At the ML-r²SCAN+U shifted to the HSE06 gap level, CsCeF$_{4}$ (space group I4$_{1}$/amd, no. 141) shows a direct absorption at 589 nm of 0.0 per μm.
According to ML-r²SCAN, Ir$_{3}$CuIn$_{2}$ (space group P4/mmm, no. 123) has an interband ε2 (0.75 eV) of 31.1.
At the ML-r²SCAN level, BaMgZnF$_{6}$ (space group P2$_{1}$, no. 4) (temp. 300 K) shows a lattice thermal diffusivity of 0.56 mm²/s.
At the ML-r²SCAN level, La2CaAlC (space group Im-3m) shows an interband ε2 (0.75 eV) of 20.4.